Estimates, from a fitted model

Columns: ML-estimated band gap [eV]; ML-estimated highest Raman-active frequency [THz]; ML-estimated Debye characteristic temperature [K]
AlLiO₁₄, 2.8, 42.5, 349
In2Se5, 1.6, 7.74, 174
AlSbSe₃, 1.6, 11.4, 181
InYBa₂S₅, 3.0, 11.2, 259
Sb₅As₀.₅P₀.₅O₁₀, 3.4, 28.2, 259
CdS₀.₀₅Se₀.₉₅, 1.7, 7.14, 183
Cu₀.₅Ag₀.₅Al₃As₂Se₂, 2.1, 12.7, 301
MoS0.4O1.6, 1.7, 21.6, 463
Ag₃CoC₆N₁.₈O₄.₂ (P3̄1m, trigonal), 3.1, 65.6, 216
HgCaGeSe₄, 2.2, 9.21, 186
Ba₀.₄₆Eu₀.₅₄TiO₃, 2.1, 19.9, 481
SrBeFeGeS5, 1.8, 16.9, 313
Ni₃K₅As₂N₃O₁₈, 3.2, 38.3, 328
AgIn₃K₂S₆, 2.3, 10.5, 210
LiSn₀.₆Si₁.₄As₃, 1.3, 14.2, 309
Zn₀.₇₄Hg₀.₂₆Se, 1.5, 6.82, 225
CuAlTe₀.₂S₁.₈, 3.1, 13.6, 350
SnZn₂S₄, 2.6, 11.0, 276
SrSCl (C2/m), 2.9, 13.4, 251
CuGa0.4Cr0.6Te2 (R-3m), 0.45, 7.59, 191
NaTaO₂.₈₅S₀.₁₅, 3.4, 27.3, 470
In₀.₀₄Ga₀.₉₆N, 3.1, 21.0, 613
Cs1.94K0.06SnI2Cl4, 2.5, 8.57, 116
Zr₃La₂BaO₁₀, 4.9, 22.9, 476